* ordered KNa0.5Li1.5CoH6 (space group P-3m1): ML-DFT (r2SCAN) effective mass of holes 43 m_0
* Al3Bi6Cu16Fe7O32 (space group I-4): ML-r2SCAN+U effective mass of holes 10.4 m_0
* BiGa2Te4 (space group P4/nnc): ML-r2SCAN+rVV10 effective mass of holes 0.62 m_0
* AgCdF6 (space group P-1): ML-r2SCAN+rVV10 effective mass of holes 4.2 m_0
* AuCs3I2 (space group P4/mmm): ML-r2SCAN+rVV10 effective mass of holes 1.08 m_0
* Br12F6Ga2Hg2K4Th (space group Cm): ML-DFT (r2SCAN) effective mass of holes 3.8 m_0
* Al2In4Rb6Se18Ti3 (space group C2/m): ML-r2SCAN+rVV10 effective mass of holes 1.69 m_0
* ClF3H12N2O2SSe11Sn (space group P-1): ML-r2SCAN+rVV10 effective mass of holes 4.5 m_0
* Mn5GeO12 (space group C2/m): ML-r2SCAN+U+rVV10 effective mass of holes 4.4 m_0
* Rb5(PO4)Se (space group P4/nmm): ML-DFT (r2SCAN) effective mass of holes 4.1 m_0
* Ag2Te2Ti (space group F-43m): ML-DFT (r2SCAN) effective mass of holes 1.85 m_0
* CsDyMgSe3 (space group Cmcm): ML-r2SCAN+rVV10 effective mass of holes 0.95 m_0
* BiNi2AlO6 (space group P-1): ML-r2SCAN+U effective mass of holes 5.9 m_0
* AuNa3S8UY3 (space group R-3m): ML-DFT (r2SCAN) effective mass of holes 9.1 m_0
* CsNb5O13 (space group Pbcm): ML-DFT (r2SCAN) effective mass of holes 7.5 m_0
* Cu2O4SnSr (space group R3): ML-r2SCAN+rVV10 effective mass of holes 5.1 m_0
* Ag2SrV4O12 (space group P4/nbm): ML-DFT (r2SCAN) effective mass of holes 5.3 m_0
* ordered K0.25Na0.75Mg6AlO8 (space group Imm2): ML-r2SCAN+rVV10 effective mass of holes 4.0 m_0
* Al2Te2S (space group P21/c): ML-r2SCAN+rVV10 effective mass of holes 1.38 m_0
* LaPuRb2Te4 (space group P2/m): ML-r2SCAN+rVV10 effective mass of holes 1.01 m_0
* Li6MgTe4 (space group Fd-3m): ML-r2SCAN+rVV10 effective mass of holes 0.97 m_0
* ordered K0.5Li1.5Al2Se3 (space group C2/m): ML-r2SCAN+rVV10 effective mass of holes 0.80 m_0
* Br2Te2Th (space group C2/m): ML-r2SCAN+rVV10 effective mass of holes 1.14 m_0
* Cl9Cs3Na2Pu (space group P-3m1): ML-r2SCAN+rVV10 effective mass of holes 4.9 m_0